At the ML-PBEsol level, the Nd5AsSe4(010) surface [C2/m] shows a work function of 2.68 eV.